# A fitted model's guesses for materials that may not exist

ML-r2SCAN+rVV10 run on Ca2SrS3 (space group Pnma), at 300 K finished: lattice thermal conductivity without isotope scattering = 6.6 W/(m K)
ML-DFT (r2SCAN) run on Tl2TeO3 (thallium tellurite) (space group P-1, #2), evaluated at temperature T = 300 K finished: lattice thermal conductivity without isotope scattering = 0.70 W/(m K)
ML-DFT (r2SCAN) run on Sr3Ca3Ge2Cl4 (space group P4/mmm, #123) finished: κL (avg., isotopically pure, 300 K, r2SCAN-BTE) = 1.70 W/(m K)
ML-DFT (r2SCAN) run on NH4PbBr3 (space group P2_1, #4) finished: κL (avg., isotopically pure, 300 K, r2SCAN-BTE) = 0.72 W/(m K)
ML-DFT (r2SCAN) run on BaWSiN4 (space group P6_3, #173), temperature: 300 finished: κL (avg., isotopically pure, 300 K, r2SCAN-BTE) = 1.38 W/(m K)
ML-r2SCAN+rVV10 run on AgMnYTe3 (space group Cm, #8), evaluated at temperature T = 300 K finished: lattice thermal conductivity without isotope scattering = 0.99 W/(m K)
ML-r2SCAN+rVV10 run on CsAgUS3 (space group P1, #1), evaluated at temperature T = 300 K finished: lattice thermal conductivity without isotope scattering = 1.24 W/(m K)
ML-r2SCAN+U run on CaMnGaF7 (space group C2/c), at 300 K finished: lattice thermal conductivity without isotope scattering = 1.79 W/(m K)
ML-DFT (r2SCAN) run on Li2ZnZrO4 (space group I-4m2, #119), evaluated at temperature T = 300 K finished: lattice thermal conductivity without isotope scattering = 4.7 W/(m K)
ML-r2SCAN+rVV10 run on HfZrSeO5 (space group Pm, #6), evaluated at temperature T = 300 K finished: lattice thermal conductivity without isotope scattering = 6.4 W/(m K)
ML-r2SCAN+U run on Y2Cr3InAg6O12 (space group P-3m1, #164), evaluated at temperature T = 300 K finished: lattice thermal conductivity without isotope scattering = 14.2 W/(m K)
ML-r2SCAN+rVV10 run on Cs2Tb6N2Te7 (space group I4/mmm, #139), evaluated at temperature T = 300 K finished: lattice thermal conductivity without isotope scattering = 1.24 W/(m K)
ML-DFT (r2SCAN) run on Ca2MgP2 (space group Cmc21), temperature: 300 finished: κL (avg., isotopically pure, 300 K, r2SCAN-BTE) = 3.7 W/(m K)
ML-DFT (r2SCAN) run on Ag2CdSnTe4 (space group I-4, #82), evaluated at temperature T = 300 K finished: lattice thermal conductivity without isotope scattering = 1.18 W/(m K)
ML-DFT (r2SCAN) run on Ca2Y3Mg9BeP11 (space group P2_1, #4), evaluated at temperature T = 300 K finished: lattice thermal conductivity without isotope scattering = 3.04 W/(m K)
ML-DFT (r2SCAN) run on SrBe2As2 (space group P-3m1, #164), evaluated at temperature T = 300 K finished: lattice thermal conductivity without isotope scattering = 19.1 W/(m K)